B2 TlCl (110) grown on kesterite-type Cu₂ZnSnS₄ (001) by ML-r2SCAN+rVV10 with HSE06 band edges => E_v(TlCl) - E_v(Cu₂ZnSnS₄) -1.21 eV
orthorhombic MoO₃ (100) grown on cubic Ge (100) by ML-r2SCAN+rVV10 with HSE06 band edges => E_v(MoO₃) - E_v(Ge) -2.92 eV
cubic MgAl₂O₄ (110) grown on cuprite Cu₂O (110) by ML-r2SCAN+rVV10 with HSE06 band edges => E_v(MgAl₂O₄) - E_v(Cu₂O) -3.02 eV
cubic HgF₂ (100) grown on TiO₂ (112) [I4₁/amd] by ML-r2SCAN+rVV10 with HSE06 band edges => E_v(HgF₂) - E_v(TiO₂) -0.67 eV
hexagonal Na₃As (101̄1) grown on cubic BaTe (100) by ML-r2SCAN+rVV10 with HSE06 band edges => E_v(Na₃As) - E_v(BaTe) 0.96 eV
cubic K₂PtCl₆ (100) grown on cubic SrTiO₃ (100), coincidence cell 4 by ML-r2SCAN+rVV10 with HSE06 band edges => E_v(K₂PtCl₆) - E_v(SrTiO₃) -0.44 eV
rhombohedral In₆WO₁₂ (123̄1̄) grown on rhombohedral SnSb₂Te₄ (0001) by ML-r2SCAN+rVV10 with HSE06 band edges => E_v(In₆WO₁₂) - E_v(SnSb₂Te₄) -2.89 eV
tetragonal InGaSb₂ (100) [zincblende (110)] grown on cubic CdS (110) by ML-r2SCAN+rVV10 with HSE06 band edges => E_v(InGaSb₂) - E_v(CdS) 1.91 eV
hexagonal LiO (101̄0) grown on orthorhombic Au₂O₃ (100) by ML-r2SCAN+rVV10 with HSE06 band edges => E_v(LiO) - E_v(Au₂O₃) 0.38 eV
rhombohedral KYS₂ (101̄4) grown on rhombohedral double perovskite Ba₂BiSbO₆ (011̄2) by ML-r2SCAN+rVV10 with HSE06 band edges => E_v(KYS₂) - E_v(Ba₂BiSbO₆) -0.01 eV
orthorhombic Li₂PdO₂ (001) grown on trigonal Mg₃Sb₂ (101̄1) by ML-r2SCAN+rVV10 with HSE06 band edges => E_v(Li₂PdO₂) - E_v(Mg₃Sb₂) -2.39 eV
rhombohedral perovskite PrAlO₃ (0001) grown on rhombohedral LaCuO₂ (011̄2) by ML-r2SCAN+rVV10 with HSE06 band edges (remark: 4f levels left out) => E_v(PrAlO₃) - E_v(LaCuO₂) -1.86 eV
orthorhombic SiS₂ (010) grown on cubic GaSb (110) by ML-r2SCAN+rVV10 with HSE06 band edges => E_v(SiS₂) - E_v(GaSb) -2.39 eV
B2 TlCl (110) grown on sillenite-type Bi₁₂GeO₂₀ (100) by ML-r2SCAN+rVV10 with HSE06 band edges => E_v(TlCl) - E_v(Bi₁₂GeO₂₀) 0.66 eV
tetragonal SnF₄ (001) grown on B1 MgO (100) by ML-r2SCAN+rVV10 with HSE06 band edges => E_v(SnF₄) - E_v(MgO) -4.59 eV
cubic ZrO₂ (111) grown on tetragonal AgGaS₂ (101) by ML-r2SCAN+rVV10 with HSE06 band edges => E_v(ZrO₂) - E_v(AgGaS₂) -2.23 eV
cubic SrF₂ (111) grown on rhombohedral Ga₂O₃ (0001) by ML-r2SCAN+rVV10 with HSE06 band edges => E_v(SrF₂) - E_v(Ga₂O₃) -2.25 eV
tetragonal Ba₂ZrO₄ (001) grown on trigonal La₂O₂S (0001) by ML-r2SCAN+rVV10 with HSE06 band edges => E_v(Ba₂ZrO₄) - E_v(La₂O₂S) -0.53 eV
Ima2 Ca2Al2O5(110) on R-3m NaLuS2(0001), fit 2 by ML-r2SCAN+rVV10 with HSE06 band edges => E_v(Ca₂Al₂O₅) - E_v(NaLuS₂) -0.33 eV
trigonal AlPO₄ (101̄0) grown on polar orthorhombic ZrO₂ (210) by ML-r2SCAN+rVV10 with HSE06 band edges => E_v(AlPO₄) - E_v(ZrO₂) -2.93 eV
cubic CdS (110) grown on orthorhombic Sr₃As₄ (110) by ML-r2SCAN+rVV10 with HSE06 band edges => E_v(CdS) - E_v(Sr₃As₄) -1.43 eV
tetragonal Cu₂ZnSiTe₄ (001) grown on rhombohedral YOF (011̄2), coincidence cell 2 by ML-r2SCAN+rVV10 with HSE06 band edges => E_v(Cu₂ZnSiTe₄) - E_v(YOF) 3.80 eV
hexagonal CdSe (101̄0) grown on monoclinic As₂Se₃ (010) by ML-r2SCAN+rVV10 with HSE06 band edges => E_v(CdSe) - E_v(As₂Se₃) -0.13 eV
orthorhombic Si₂N₂O (110) grown on cubic Mg₂Sn (110) by ML-r2SCAN+rVV10 with HSE06 band edges => E_v(Si₂N₂O) - E_v(Mg₂Sn) -3.57 eV
trigonal MgI₂ (011̄1) grown on tetragonal Rb₂CaH₄ (001) by ML-r2SCAN+rVV10 with HSE06 band edges => E_v(MgI₂) - E_v(Rb₂CaH₄) -0.69 eV
P42/mnm MnF2(101) on R-3m NaErS2(0001) by ML-r2SCAN+rVV10 with HSE06 band edges (remark: 4f levels left out) => E_v(MnF₂) - E_v(NaErS₂) -2.23 eV
cubic SrTe (100) grown on B2 TlCl (110) by ML-r2SCAN+rVV10 with HSE06 band edges => E_v(SrTe) - E_v(TlCl) 1.42 eV
cubic TbNiSb (110) grown on trigonal SiO₂ (101̄0), coincidence cell 3 by ML-r2SCAN+rVV10 with HSE06 band edges (remark: 4f levels left out) => E_v(TbNiSb) - E_v(SiO₂) 4.50 eV
cubic ZnSe (110) grown on rhombohedral MoS₂ (0001) by ML-r2SCAN+rVV10 with HSE06 band edges => E_v(ZnSe) - E_v(MoS₂) -0.50 eV
kesterite-type Cu₂ZnGeTe₄ (001) grown on rhombohedral Ge₄As₂Te₇ (0001) by ML-r2SCAN+rVV10 with HSE06 band edges => E_v(Cu₂ZnGeTe₄) - E_v(Ge₄As₂Te₇) -0.20 eV
cubic TbNiSb (110) grown on rhombohedral InSe (0001) by ML-r2SCAN+rVV10 with HSE06 band edges (remark: 4f levels left out) => E_v(TbNiSb) - E_v(InSe) 0.85 eV
Pna21 ZnCl2(010) on P-4m2 ScGaSb2(100) [zincblende (110)], fit 3 by ML-r2SCAN+rVV10 with HSE06 band edges => E_v(ZnCl₂) - E_v(ScGaSb₂) -3.59 eV